Q: What does ML-r2SCAN+U give for FeBiO2F2 [C2/c]?
A: The vibrational free energy (200 K) is 38.0 meV/atom.

Task: estimate the ML-DFT (r2SCAN) result for YOsO4 [C2/c].
Answer: vibrational free energy (200 K) 58.3 meV/atom

Q: What does ML-r2SCAN+rVV10 give for Cs2SeCl4 [I4/mmm]?
A: The vibrational free energy (200 K) is -17.9 meV/atom.

Q: What does ML-DFT (r2SCAN) give for SrTiCl6 [P-1]?
A: The vibrational free energy (200 K) is 3.4 meV/atom.

Q: What does ML-DFT (r2SCAN) give for FeSb2 [Pnnm]?
A: The vibrational free energy (200 K) is 5.6 meV/atom.

Task: estimate the ML-DFT (r2SCAN) result for Na2PdO2 [P23].
Answer: vibrational free energy (200 K) 38.4 meV/atom

Task: estimate the ML-DFT (r2SCAN) result for CaNd2MgZnPtO8 [C2].
Answer: vibrational free energy (200 K) 47.7 meV/atom

Task: estimate the ML-r2SCAN+rVV10 result for Ca5SeS4 [R3m].
Answer: vibrational free energy (200 K) 15.0 meV/atom

Q: What does ML-DFT (r2SCAN) give for Zr2Se [C2/m]?
A: The vibrational free energy (200 K) is 5.8 meV/atom.

Task: estimate the ML-DFT (r2SCAN) result for ordered Sn0.125Ge0.875C [Fdd2].
Answer: vibrational free energy (200 K) 76.3 meV/atom

Q: What does ML-DFT (r2SCAN) give for Cu3Ag3Sb2As4S12 [R-3m]?
A: The vibrational free energy (200 K) is 4.4 meV/atom.

Q: What does ML-DFT (r2SCAN) give for SrSi7P10 [P1]?
A: The vibrational free energy (200 K) is 42.6 meV/atom.

Q: What does ML-r2SCAN+U give for zinc carbonate [R-3c]?
A: The vibrational free energy (200 K) is 95.4 meV/atom.

Task: estimate the ML-DFT (r2SCAN) result for Cu2CdSnO3S [Cm].
Answer: vibrational free energy (200 K) 26.3 meV/atom

Task: estimate the ML-r2SCAN+U result for RbKTa2O6 [Fm-3m].
Answer: vibrational free energy (200 K) 44.3 meV/atom

Task: estimate the ML-DFT (r2SCAN) result for NaAlGe2O6 [C2/c].
Answer: vibrational free energy (200 K) 69.2 meV/atom

Task: estimate the ML-DFT (r2SCAN) result for Nb2NiPtSn2 [I-42d].
Answer: vibrational free energy (200 K) 9.5 meV/atom

Q: What does ML-DFT (r2SCAN) give for GdSeF [P63/mmc]?
A: The vibrational free energy (200 K) is 8.3 meV/atom.

Q: What does ML-DFT (r2SCAN) give for LaSn4SbPt2 [Cmcm]?
A: The vibrational free energy (200 K) is -16.7 meV/atom.

Task: estimate the ML-r2SCAN+rVV10 result for silicon ditelluride [P21/c].
Answer: vibrational free energy (200 K) -2.7 meV/atom

Q: What does ML-r2SCAN+U give for CaMn2Fe16As2O32 [C2/m]?
A: The vibrational free energy (200 K) is 60.5 meV/atom.

Task: estimate the ML-DFT (r2SCAN) result for SrGeN2 [P2/m].
Answer: vibrational free energy (200 K) 51.7 meV/atom

Task: estimate the ML-r2SCAN+U result for CuCo2(PS4)2 [P-1].
Answer: vibrational free energy (200 K) 30.4 meV/atom

Task: estimate the ML-r2SCAN+U result for AcMnGaAs2O10 [C2/m].
Answer: vibrational free energy (200 K) 66.0 meV/atom